1. largely disordered HfIr on amorphous Al₂O₃, interfacial oxygen 2 nm⁻²: ML-r²SCAN (remark: a learned potential made the glass; this method failed a lab check) gate electrode EWF 3.90 eV
2. largely disordered AuFe on amorphous Al₂O₃: ML-r²SCAN (remark: a learned potential made the glass; this method failed a lab check) gate electrode EWF 4.79 eV
3. crystalline Ti₃MoN₄ on amorphous Al₂O₃, interfacial oxygen 7 nm⁻²: ML-r²SCAN (remark: a learned potential made the glass; this method failed a lab check) gate electrode EWF 5.99 eV
4. crystalline MoNbN₂ on amorphous Al₂O₃: ML-r²SCAN (remark: a learned potential made the glass; this method failed a lab check) gate electrode EWF 3.57 eV
5. Ga₃Cd on amorphous SiO₂: ML-r²SCAN (remark: a learned potential made the glass; this method failed a lab check) gate electrode EWF 3.99 eV
6. Sn₃Tl on amorphous SiO₂: ML-r²SCAN (remark: a learned potential made the glass; this method failed a lab check) gate electrode EWF 3.95 eV
7. crystalline Cd₃PtN₄ on amorphous Al₂O₃: ML-r²SCAN (remark: a learned potential made the glass; this method failed a lab check) gate electrode EWF 4.18 eV
8. Ru3Tc on amorphous HfO2: ML-r²SCAN (remark: a learned potential made the glass; this method failed a lab check) gate electrode EWF 4.29 eV
9. largely disordered RuSr on amorphous SiO₂: ML-r²SCAN (remark: a learned potential made the glass; this method failed a lab check) gate electrode EWF 2.88 eV
10. ReSi on amorphous ZrO₂: ML-r²SCAN (remark: a learned potential made the glass; this method failed a lab check) gate electrode EWF 4.02 eV
11. crystalline V₃TaN₄ on amorphous Al₂O₃, interfacial oxygen 4.5 nm⁻²: ML-r²SCAN (remark: a learned potential made the glass; this method failed a lab check) gate electrode EWF 5.43 eV
12. AlY on amorphous ZrO₂: ML-r²SCAN (remark: a learned potential made the glass; this method failed a lab check) gate electrode EWF 3.59 eV